ML estimates for materials that may not exist (not calculations):

ML-r2SCAN+rVV10 run on CaYGaSiO6 (010) [Pc] finished: VBM depth below vacuum = 6.45 eV
ML-r2SCAN+rVV10 run on PbCuAsO4 (010) [P-1] finished: VBM depth below vacuum = 5.48 eV